Neural-network predictions for real and hypothetical materials:

an ML model of the study of a defect (r2SCAN+rVV10, against HSE06's band edges) run on monoclinic Ge2Bi14P6S17 [C2/c, monoclinic], Li_i defect (remark: further charges may be stable) finished: E_form (mid-gap Fermi level, growth conditions favoring the defect) = 0.28 eV
ML-r2SCAN+rVV10 with HSE06 band edges run on monoclinic Na3Tm2InSe6 [C2/m, monoclinic], Mg_In defect, in the growth that favours it most (remark: further charges may be stable) finished: energy of defect formation with the Fermi level at the gap centre = -0.22 eV
ML-r2SCAN+rVV10 with HSE06 band edges run on cubic CdTe (cadmium telluride) [F-43m, cubic], Li_Cd defect (remark: further charges may be stable) finished: (0/-) defect level above the top of the valence band = 0.06 eV
ML-r²SCAN run on CrSi contact on Cd2SeTe(110) finished: interfacial energy = 1.76 J m-2
ML-r²SCAN run on cubic RaThO3(100) surface [Pm-3m, cubic] finished: specific surface energy = 0.88 J m-2
ML-HSE06 + SOC run on Al0.25Ga0.75As0.0625Sb0.9375/Al0.5625In0.4375As heterojunction on a (001) GaSb substrate (remark: this method failed a lab check) finished: CBM of In0.4375Al0.5625As relative to Al0.25Ga0.75As0.0625Sb0.9375 = -0.37 eV
ML-r²SCAN run on hexagonal Hf (hafnium) [P63/mmc, hexagonal], aluminum dissolved at low concentration finished: E_sol relative to the pure solute element = -0.63 eV
ML-r2SCAN+rVV10 run on Nb2CS2/ZrS3 monolayer junction finished: ideal work of separation (unrelaxed) = 0.29 J m-2
ML-r²SCAN run on orthorhombic HoCdRhO4 [Imma, orthorhombic] (remark: 4f levels left out) finished: estimated band gap = 1.14 eV
ML-HSE06 run on cubic MgPd6Pt [Fm-3m, cubic] finished: estimated band gap = 0.00 eV
ML-r2SCAN with HSE06 band edges run on tetragonal Li8N2Te [I41md, tetragonal], S_N defect, in the growth that favours it most (remark: further charges may be stable) finished: energy of defect formation with the Fermi level at the gap centre = 0.89 eV
ML-DD-r2SCANH with spin-orbit coupling run on monoclinic LiBaGa3N4 [P2/m, monoclinic] finished: estimated band gap = 2.98 eV
ML-r2SCAN+rVV10 run on monoclinic Ag5PdTe6 [C2/m, monoclinic] finished: shear modulus = 18.5 GPa
ML-r2SCAN+rVV10 run on cubic KF(100) with a cubic InAs(110) overlayer (remark: this method failed a lab check) finished: work of interfacial separation = 0.23 J m-2
ML-r2SCAN+rVV10 run on Td-WTe2/MoSe2 monolayer junction finished: ideal work of separation (unrelaxed) = 0.27 J m-2
ML-r²SCAN run on LiTlZnSe2 [P3m1] finished: ε(0) = 22.0
ML-r²SCAN run on Pd2AlMn4 [R-3m] finished: plasma frequency ω_p = 3.09 eV
ML-r²SCAN run on tetragonal Hf4Mn6Te3As3P2 [P4/nmm, tetragonal] finished: plasma frequency ω_p = 2.10 eV
ML-RPBE run on rhombohedral Y3Pt8In(11-20) surface [R3m, rhombohedral] finished: E_ads of CO (RPBE) = -1.47 eV
ML-r²SCAN run on B2 YbIr finished: ΔE_f = -0.57 eV/atom
an ML model of a dielectric-dependent hybrid + SOC run on β-AlGa0.5In0.5O3/β-AlGaO3 heterojunction on a (−201) β-Ga2O3 substrate (remark: this method failed a lab check) finished: VBM of β-AlIn0.5Ga0.5O3 relative to β-AlGaO3 = 0.43 eV
ML-r2SCAN+U run on orthorhombic CoGa2TeO8 [Cmmm, orthorhombic] finished: estimated band gap = 0.68 eV
ML-HSE06 + SOC run on Ge0.65625Si0.34375/Ge0.5625Si0.4375 heterojunction on a (110) Ge substrate (remark: this method failed a lab check) finished: CBM of Si0.4375Ge0.5625 relative to Si0.34375Ge0.65625 = -0.06 eV
an ML model of the study of adsorption in HSE06 (starting from r2SCAN's structures) run on TaNi4S8 [F-43m], (110) surface finished: adsorption energy E_ads of OH calculated with the HSE06 hybrid functional = 0.62 eV
ML-r²SCAN run on magnesium in molybdenum at 750 K finished: Gibbs free energy of grain boundary segregation = -0.50 eV
ML-r2SCAN+rVV10 run on Rb2ZrBr5F [I4mm] finished: electron band mass = 1.72 m_0
ML-r²SCAN run on orthorhombic ordered KGeTa0.5Nb0.5O5 [Pna21, orthorhombic], neutral v_O defect, O-rich finished: formation energy = 3.41 eV
ML-r²SCAN run on melt-quenched amorphous HfMoP (atomic ratio Hf:Mo:P = 50:18:32) (remark: a learned potential made the glass; the modulus is about 15% above a fully relaxed glass's) finished: Young's modulus of elasticity = 155 GPa
ML-r2SCAN+rVV10 run on glassy Sn–Zr–Mg–O (23 at.% Sn, 8.2 at.% Zr, 3.1 at.% Mg and 65.6 at.% O) (remark: a learned potential made the glass) finished: gravimetric density = 6.07 g/cm^3
ML-HSE06 run on orthorhombic MgCN2 (magnesium cyanamide) [Pnnm, orthorhombic] finished: estimated band gap = 5.32 eV
ML-r²SCAN run on ZnRuN2 [I-42d] finished: plasma frequency ω_p = 2.78 eV
ML-r²SCAN run on hexagonal Hf3Al3C5 [P63/mmc, hexagonal], aluminum–hafnium anti-site defect pair, charge: 0 finished: formation energy of a pair of neighbouring anti-site defects = 3.18 eV